Neither calculated nor measured, every value below is a machine-learned model's estimate of what the named method would find. Some random noise has been added.

For the binding energy (positive if they attract) (between neutral defects) for an O–Sr defect pair (O_i–Sr_Si) in tetragonal ZrSiO4 (I4_1/amd, No. 141), the ML-HSE value is 1.50 eV.
With exchange and correlation described by ML-r²SCAN, the segregation energy (dopant energy at the best interface site minus that inside the semiconductor) for an extra C atom between lattice sites sitting between the Er₅Si₃ film and the Si(111) surface (remark: an idealized interface) is -3.5 eV.
Entry for the Ti interstitial held at a single AsV defect in germanium (Ge): ML-HSE interstitial binding energy (relative to the existing neutral cluster and a distant neutral interstitial, positive if bound) = 3.2 eV.
We report the ML-r²SCAN interface segregation energy for an interface between Pb and Si(110) containing one F atom in an interstitial position (remark: an idealized interface) as -2.45 eV.
Within the ML-r²SCAN approximation, the minimum segregation energy (interface minus semiconductor interior, at the most favourable site) for Sn on the Si sublattice at the interface that Si(001) forms with TiIr (remark: an idealized interface) takes the value -0.3 eV.
For Sr on Si's site next to interstitial Nb in ZrSiO4 (I41/amd), the ML-HSE binding energy (neutral pair from neutral constituents, isolated defects minus complex) is about 8.0 eV.
If you need the segregation energy (final minus initial energy as the dopant leaves the semiconductor interior for the best interface site) for the Se_Si substitutional defect located at the Si(001)/Ti₃Sb (relaxed from COD 1531827) boundary (remark: an idealized interface), ML-r²SCAN gives -2.9 eV.
Property: complex binding energy for neutral defects (energy cost of separating the pair); system: the Hf-Sr pair (Hfᵢ–Sr_Si) in zinc-blende Si₀.₅Ge₀.₅ (alloy with ordered site occupancy); ML-HSE value: 2.4 eV.
With the ML-HSE functional, the E_bind for neutral pair from neutral constituents (> 0 is attractive) for the complex formed by S in an interstitial position and substitutional Te on the O site in cubic yttrium sesquioxide (Ia-3) works out to 1.29 eV.
